# Estimates from a network trained on simulations for real and hypothetical materials (not simulated directly)

When the (001) surface plane of LaCo<sub>4</sub>Ge<sub>2</sub> [P4<sub>2</sub>/mnm, no. 136] is calculated with ML-DFT-r2SCAN, the isotropic part of the surface stress tensor (positive for tension) is 1.7 N/m.
We ran ML-DFT-r2SCAN on the (001) surface of Mg3Au2Sn [P4/mmm] and found that its isotropic part of the surface stress tensor (positive for tension) is 0.5 N/m.